These notes report only estimates from a machine-learned model of what the named methods would give, not calculations or measurements. Some random noise has been added.

In surrogate HSE06, the binding energy of the added interstitial associated with one Ru atom in an interstitial position added to the Zn2V complex in germanium (remark: all defects neutral) is 2.77 eV.
What does surrogate HSE06 give for the complex binding energy (sum of the two neutral formation energies minus that of the neutral pair) of the nearest-neighbour pair of the Ta interstitial and Cd substituting for Si in SiGe? 1.5 eV.
The value we adopt for the surrogate HSE06 interstitial trapping energy of the vacancy-centred CV cluster in Ge with the Ni interstitial attached (remark: all defects neutral) is 3.3 eV.
Property: neutral complex binding energy; system: a complex of one O atom in an interstitial position and the O-on-Si substitution at nearest-neighbour separation in SiGe; surrogate HSE06 value: 1.7 eV.
[surrogate HSE06] The binding energy (neutral pair relative to its separate neutral parts, positive if bound) for a single vanadium atom replacing Ge adjacent to O on the Si sublattice in SiGe (F-43m) is 2.6 eV.
For an extra H atom between lattice sites adjacent to the Al-on-Ge substitution in Ge (Fd-3m) (remark: all defects neutral), surrogate HSE06 gives the binding energy as 1.6 eV.
[surrogate HSE06] The pair dissociation energy (energy needed to split the neutral pair into isolated neutral defects) for a defect pair in silicon with an extra Co atom between lattice sites next to the H_i defect is 1.9 eV.
We consider the Ga4V cluster in Ge (Fd-3m) with the Ti interstitial attached, for which the surrogate HSE06 trapping energy (energy released when the neutral cluster binds one more neutral interstitial) is about 1.9 eV.
The surrogate HSE06 neutral binding energy (referenced to the two isolated neutral defects, positive if pairing is favoured) for the Ru_i defect with an interstitial Na atom as its nearest neighbour in silicon is 0.8 eV.
Our surrogate HSE06 estimate of the total association energy (energy released when the vacancy and all dopants come together, all species neutral) for the SeBeV complex in germanium is about 3.44 eV.
The neutral binding energy (referenced to the two isolated neutral defects, positive if pairing is favoured) for the Cu_i defect and Cd occupying one Ge site side by side in SiGe, ordered as zinc blende (the real alloy is random), according to surrogate HSE06, is 1.7 eV.
The table lists the surrogate HSE06 defect-defect binding energy for SiGe containing substitutional Li on the Ge site and the S_Si substitutional defect as nearest neighbours (remark: all defects neutral) as about 3.5 eV.
The surrogate HSE06 data give the interstitial trapping energy for the complex formed when a single Zn interstitial joins a complex of one vacancy and four S on adjoining lattice sites in germanium (remark: all defects neutral) as 1.9 eV.
Estimated association energy (energy released on pairing, with all species neutral) for interstitial vanadium in the first coordination shell of Ru on the Ge sublattice in SiGe, ordered as zinc blende (the real alloy is random) (surrogate HSE06): about 1.64 eV.
